{"formula": "Mg2Sn3BiO10", "sg": "No. 63", "xc": "ML-r2SCAN meta-GGA", "average linear thermal expansivity at T = 300 K [ppm/°C]": 7.4}
{"formula": "Be2GeO4", "sg": "No. 27", "xc": "ML-r2SCAN, quasi-harmonic to first order", "direction-averaged linear expansion coefficient αL(300 K) computed with the r2SCAN functional [ppm/°C]": 4.5}
{"formula": "KLi4In4BiS10", "sg": "No. 1", "xc": "ML-r2SCAN, quasi-harmonic to first order", "direction-averaged linear expansion coefficient αL(300 K) computed with the r2SCAN functional [ppm/°C]": 14.0}
{"formula": "ZrV2B4", "sg": "No. 71", "xc": "ML-r2SCAN meta-GGA", "average linear thermal expansivity at T = 300 K [ppm/°C]": 5.4}
{"formula": "MgGe3", "sg": "Cmcm", "xc": "ML-r2SCAN, quasi-harmonic to first order", "direction-averaged linear expansion coefficient αL(300 K) computed with the r2SCAN functional [ppm/°C]": 17.2}
{"formula": "Hf3Ga2Sb", "sg": "Pbcm", "xc": "ML-r2SCAN, quasi-harmonic to first order", "direction-averaged linear expansion coefficient αL(300 K) computed with the r2SCAN functional [ppm/°C]": 9.7}
{"formula": "HfMgO2", "sg": "No. 123", "xc": "ML-r2SCAN meta-GGA", "average linear thermal expansivity at T = 300 K [ppm/°C]": 9.7}
{"formula": "Ba3Mg3As2P2", "sg": "No. 137", "xc": "ML-r2SCAN+rVV10", "average linear thermal expansivity at T = 300 K [ppm/°C]": 12.5}
{"formula": "Mg21Ru3Au16", "sg": "No. 29", "xc": "ML-r2SCAN meta-GGA", "average linear thermal expansivity at T = 300 K [ppm/°C]": 15.2}
{"formula": "FeSe", "sg": "C2/c", "xc": "ML-r2SCAN+U", "average linear thermal expansivity at T = 300 K [ppm/°C]": 14.7}
{"formula": "CuHg", "sg": "No. 194", "xc": "ML-r2SCAN, quasi-harmonic to first order", "direction-averaged linear expansion coefficient αL(300 K) computed with the r2SCAN functional [ppm/°C]": 24.7}
{"formula": "Zr3P4Ge4", "sg": "No. 71", "xc": "ML-r2SCAN, quasi-harmonic to first order", "direction-averaged linear expansion coefficient αL(300 K) computed with the r2SCAN functional [ppm/°C]": 11.3}
{"formula": "TiGa2", "sg": "No. 70", "xc": "ML-r2SCAN meta-GGA", "average linear thermal expansivity at T = 300 K [ppm/°C]": 13.1}
{"formula": "Cs3BiV2O8", "sg": "No. 164", "xc": "ML-r2SCAN meta-GGA", "average linear thermal expansivity at T = 300 K [ppm/°C]": 17.0}
{"formula": "Be2ZnN2", "sg": "P1", "xc": "ML-r2SCAN, quasi-harmonic to first order", "direction-averaged linear expansion coefficient αL(300 K) computed with the r2SCAN functional [ppm/°C]": 7.0}
{"formula": "KLa(O2)2", "sg": "C2/m", "xc": "ML-r2SCAN meta-GGA", "average linear thermal expansivity at T = 300 K [ppm/°C]": 20.4}
{"formula": "wurtz-stannite Cu2FeSiS4", "xc": "ML-r2SCAN meta-GGA", "average linear thermal expansivity at T = 300 K [ppm/°C]": 8.7}
{"formula": "KAgHfSeS2", "sg": "No. 11", "xc": "ML-r2SCAN meta-GGA", "average linear thermal expansivity at T = 300 K [ppm/°C]": 20.0}
{"formula": "AgScTe2", "sg": "No. 164", "xc": "ML-r2SCAN+rVV10, quasi-harmonic to first order", "direction-averaged linear expansion coefficient αL(300 K) computed with the r2SCAN functional [ppm/°C]": 18.8}
{"formula": "Na11Zn2O8", "sg": "No. 25", "xc": "ML-r2SCAN+rVV10, quasi-harmonic to first order", "direction-averaged linear expansion coefficient αL(300 K) computed with the r2SCAN functional [ppm/°C]": 21.5}
{"formula": "La3ThBi4", "sg": "No. 65", "xc": "ML-r2SCAN, quasi-harmonic to first order", "direction-averaged linear expansion coefficient αL(300 K) computed with the r2SCAN functional [ppm/°C]": 9.9}
{"formula": "BaTlO(SbO3)", "sg": "No. 62", "xc": "ML-r2SCAN meta-GGA", "average linear thermal expansivity at T = 300 K [ppm/°C]": 17.9}
{"formula": "InNi3Hg2", "sg": "No. 141", "xc": "ML-r2SCAN, quasi-harmonic to first order", "direction-averaged linear expansion coefficient αL(300 K) computed with the r2SCAN functional [ppm/°C]": 18.1}
{"formula": "ZnBe4S5", "sg": "No. 82", "xc": "ML-r2SCAN+rVV10", "average linear thermal expansivity at T = 300 K [ppm/°C]": 6.8}